Rough figures, taken from calculations and perturbed at random.

Density functional theory with approximate r2SCAN+rVV10 with HSE06 band edges puts the conduction offset (film less substrate) for P42/nmc ZrO2(100) on Fm-3m Mg2Ge(110) at 0.4 eV.
The predicted lowest energy found relative to the nearest pair (charge -4, 4.65 Å apart) for a N–vacancy defect pair (NO–VLa) in rhombohedral perovskite lanthanum aluminum oxide, using approximate r²SCAN, is -0.1 eV.
What does approximate r2SCAN+rVV10 with HSE06 band edges give for the conduction offset (film less substrate) of the Fm-3m HfO2(110)/Cmc2_1 Ge2ON2(110) interface? about 0.0 eV.
The approximate r2SCAN+rVV10 with HSE06 band edges result for the hole barrier from the lower sheet into the upper of 1L-PtTeS/1L-SnS2 (remark: this method failed a lab check: barrier for holes) is about -0.2 eV.
